# Predictions of a model fitted to DFT for materials that may not exist

[ML-r2SCAN+rVV10 with HSE06 band edges] Be4ZnTe5 (#160), Te-on-Be antisite defect, at the defect's most favorable μ limit (remark: further charges may be stable): defect formation energy at the valence band maximum (q = 0) = 2.53 eV
[ML-r2SCAN with HSE06 band edges] Cu2Al2SeS3 (C2), Si on Al's site, in the growth that favours it most (remark: further charges may be stable): defect formation energy at the valence band maximum (q = 0) = 1.82 eV
[ML-r2SCAN with HSE06 band edges] SrSi4O9 (#150), native Si interstitial, at the defect's most favorable μ limit (remark: further charges may be stable): defect formation energy at the valence band maximum (q = 0) = 6.10 eV
[ML-r2SCAN+rVV10 with HSE06 band edges] MgZnBeS3 (#160), S-on-Zn antisite defect, at the defect's most favorable μ limit (remark: further charges may be stable): defect formation energy at the valence band maximum (q = 0) = 2.10 eV